Learned estimates of DFT results for real and hypothetical materials (not first-principles results).

Within ML-r²SCAN+rVV10 with HSE06 band edges, a Ni(001) coating on lithium niobate-type LiTaO3(10−10) is found to have a ΦBn of 1.5 eV. Within ML-r²SCAN+rVV10 with HSE06 band edges, Co(0001) on LiYF4(101) (scheelite structure) is found to have a ΦBn of 4.3 eV.